These calculated values have been blurred a little, so none is exact

| Formula | Space group | System | Theory | Remark | Result |
|---|---|---|---|---|---|
| C-type yttrium sesquioxide | - | substitutional Ca on the Y site paired with substitutional Al on the Y site (Ca_Y–Al_Y) | approximate HSE06 hybrid DFT | - | binding energy of the complex (Fermi level in the middle of the gap, positive = bound) 0.13 eV |
| hafnium(IV) oxide | Pca21 | substitutional Zr on the Hf site paired with substitutional Y on the Hf site (Zr_Hf–Y_Hf) | approximate HSE06 hybrid DFT | - | trap level E_t − E_v (0/−1) 0.01 eV |
| magnesium monoxide | - | oxygen divacancy (V_O–V_O) | approximate HSE06 hybrid DFT | - | binding energy of the complex ((V_O–V_O)⁺² from V_O⁺¹ + V_O⁺¹, positive = bound) -0.47 eV |
| HfZrO4 | Pc | F on O's site next to La on Hf's site, an ordered alloy | approximate HSE06 hybrid DFT | - | binding energy of the complex (neutral pair from neutral constituents, positive = bound) 4.83 eV |
| aluminium nitride | - | N vacancy paired with substitutional Zn on the Al site (V_N–Zn_Al) | approximate HSE06 hybrid DFT | - | binding energy of the complex ((Zn_Al–V_N)⁰ from Zn_Al⁻¹ + V_N⁺¹, positive = bound) 1.42 eV |
| 4H-SiC | P63mc | Cl on C's site | approximate HSE06 hybrid DFT | - | trap level E_t − E_v (+3/+2) 1.66 eV |
| alpha-aluminum(III) oxide | - | H interstitial defect paired with an Al vacancy (H_i–V_Al) | approximate HSE06 hybrid DFT | the host may rearrange around v_Al–H_i(-4); v_Al–H_i(-4) may not be converged; v_Al can rearrange into a lower defect | binding energy of the complex ((V_Al–H_i)⁻⁴ from V_Al⁻³ + H_i⁻¹, positive = bound) -1.14 eV |
| gallium monophosphide | - | interstitial Ti (Ti_i) diffusion, +1 charge state, unpaired electrons: 3 | approximate HSE06 hybrid DFT | - | migration barrier for 3D diffusion 1.68 eV |
| wurtzite ZnO | P63mc | Ag on Zn's site next to interstitial Li | approximate HSE06 hybrid DFT | - | binding energy of the complex ((Ag_Zn–Li_i)⁰ from Ag_Zn⁻¹ + Li_i⁺¹, positive = bound) 0.96 eV |
| cuprite red copper oxide | - | oxygen divacancy (V_O–V_O) | approximate HSE06 hybrid DFT | - | binding energy of the complex ((V_O–V_O)⁻¹ from V_O⁰ + V_O⁰ + e⁻, positive = bound) -0.13 eV |